formula, space group, functional, remark, result
AlAs1−xSbx (x = 0.4375)–ZnTe heterointerface grown on GaAs0.5625Sb0.4375(110), -, ML-HSE06 with spin–orbit coupling, this method failed a lab check, electron barrier from the first layer into the second 0.36 eV
ZnRh5(102) slab, "P4/mmm, no. 123", ML-r2SCAN meta-GGA, -, surface energy 2.13 J/m2
Fe2Mn5O8(10-2) slab, "P1, no. 1", ML-r²SCAN+U, -, ionization energy 4.22 eV
FeMn2Ni9, P4/mmm, ML-r2SCAN meta-GGA, -, energy of formation -0.18 eV/atom